A fitted model's guesses for real and hypothetical materials (not first-principles results):

formula, space group, system, theory, remark, result
tetragonal SrGa₄(112) deposited on rhombohedral CuAlO₂(011̄2), -, -, ML-r2SCAN+rVV10, this method failed a lab check, separation work 0.81 J/m2
Ba₂CaThH₂O₄, P2₁/c, -, ML-PBEsol, -, optical dielectric constant 4.37
CaSiO3, C2/c, interstitial O, ML-HSE06, further charges may be stable, transition level ε(+1/0) measured from the VBM 0.93 eV
Fd-3m MgAl2O4(110) on I-43d Sc4C3(110), -, -, ML-r2SCAN+rVV10, this method failed a lab check, separation work 2.42 J/m2
Fm-3m NdSb(100) on R3m RbIO3(11-20), -, -, ML-r2SCAN+rVV10 with HSE06 band edges, this method failed a lab check; 4f levels left out, electron barrier height 0.37 eV
amorphous S84Al16 oxynitride with 18% N, -, -, an ML model of a learned potential, -, volumetric mass density 2.97 g cm⁻³
Ag₆GaO₈, Fm3̄m, (511) surface plane, ML-r²SCAN, -, E_ads of CH₃ (r2SCAN) -0.34 eV
CuZrF₆ (copper(II) hexafluorozirconate), P1̄, "(010) surface plane, from the bulk band edges", ML-HSE06, -, E_vac − E_VBM 9.81 eV
amorphous Si66Al34 oxynitride with 74% N, -, -, ML-r2SCAN+rVV10, a learned potential made the glass, volumetric mass density 3.00 g cm⁻³
crystalline IrTa on an Al₂O₃ substrate, -, -, ML-r²SCAN, a learned potential made the glass, unrelaxed interfacial separation energy per unit area 3.35 J/m2
Mo₃Ti on a HfO₂ substrate, -, -, ML-r²SCAN, a learned potential made the glass, unrelaxed interfacial separation energy per unit area 3.06 J/m2
Cd₄Te₃Se, P3̄m1, -, ML-HSE06+D3, -, predicted E_g 0.94 eV